Machine-learning estimates, not calculations

Calculations on a TaNi2(112) [I4/mmm]/WSe2(0001) [P63/mmc] junction with ML-estimated r2SCAN+rVV10 (remark: this method failed a lab check: work of separation) yield a work of separation of 1.17 J/m^2.
With ML-estimated r2SCAN+rVV10, we obtain for a LaZn5(0001) [P6/mmm]/LaNi2(111) [Fd-3m] junction a work of separation of 3.07 J/m^2.
Calculations on an Au(111) [Fm-3m]/Mn2Au(001) [I4/mmm] junction with ML-estimated r2SCAN+rVV10 yield a work of separation of 2.9 J/m^2.
Calculations on a PrCd(110) [Pm-3m]/YIr2(111) [Fd-3m] junction with ML-estimated r2SCAN+rVV10 yield a work of separation of 2.99 J/m^2.
With ML-estimated r2SCAN+rVV10, we obtain for a V3B2(100) [P4/mbm]/Ag(111) [Fm-3m] junction a work of separation of 2.81 J/m^2.
With ML-estimated r2SCAN+rVV10, we obtain for a SrPd5(10-10) [P6/mmm]/Ti2AlC(0001) [P63/mmc] junction a work of separation of 4.95 J/m^2.
Calculations on a TiRu(100) [Pm-3m]/Ba3P4(100) [Fdd2] junction with ML-estimated r2SCAN+rVV10 (remark: this method failed a lab check: work of separation) yield a work of separation of 3.09 J/m^2.
Calculations on a SrS(100) [Fm-3m]/SrZrO3(110) [Pm-3m] junction with ML-estimated r2SCAN+rVV10 yield a work of separation of 0.69 J/m^2.
With ML-estimated r2SCAN+rVV10, we obtain for a ZnTe(110) [F-43m]/BeSe(110) [F-43m] junction a work of separation of 0.17 J/m^2.
Calculations on a MnGa(001) [P4/mmm]/Ba2Nb5O9(001) [P4/mmm] junction with ML-estimated r2SCAN+rVV10 yield a work of separation of 1.8 J/m^2.
Calculations on a ScSb(100) [Fm-3m]/Nb3Ge(100) [Pm-3n] junction with ML-estimated r2SCAN+rVV10 yield a work of separation of 1.93 J/m^2.
With ML-estimated r2SCAN+rVV10, we obtain for a Zn(0001) [P63/mmc]/HfO2(101) [P42/nmc] junction (remark: this method failed a lab check: work of separation) a work of separation of 0.58 J/m^2.